{"formula": "HfTiPd", "sg": "I4mm", "xc": "ML-r2SCAN", "K_0 [GPa]": 147}
{"formula": "FrBi(CO3)2", "sg": "C2/c", "xc": "ML-r2SCAN", "K_0 [GPa]": 33.0}